Estimates, from a fitted model

Columns: ML-estimated thermal conductivity κ [W/(cm K)]; ML-estimated shear modulus G [GPa]
TmSr₄B₃O₁₀ | 0.0160 42
Sn₃FeBa₃P₂O₁₅ | 0.0193 41
Ca₂.₈₈Mn₀.₀₃Al₁.₆Ga₀.₄Co₀.₀₉Si₃Se₁₂ | 0.0101 20
Ag₂MgSiS₄ | 0.0052 18
RuIn₂ | 0.0433 64
Ir₂Ba₃O₇ | 0.0226 43
GdNi₄B₃O₁₀ [Cm, No. 8] | 0.0406 70
Sn₀.₉₄Al₀.₀₆O₂ | 0.473 100
Te₀.₉₄Se₀.₀₆ | 0.0126 15
SnInO₃ | 0.078 38
Ba4GeSb4 | 0.0086 17
Zr₂O₉Sb₂ | 0.113 100
Hg₀.₈₇Cd₀.₁₃Te | 0.0086 14
Ni₁₂As₇F₂ [P-6, No. 174] | 0.104 47
Se2Cl2O | 0.0111 7.2
AlGe₇ [Fd-3m, No. 227] | 0.108 41
GdSBrO₃ | 0.0198 20
PrSbSe₂O | 0.0144 27
Li₂DyBrF₈ | 0.0110 17
Cs₁.₉₅Rb₀.₀₅NaBiF₆ | 0.0069 18
Bi₂S₀.₁₂Se₂.₈₈ | 0.0081 19
Ni₂.₈₅Pd₀.₁₅S₂ [R32, No. 155] | 0.251 51
Na₆PNO₄ | 0.0174 26
PbC | 0.335 52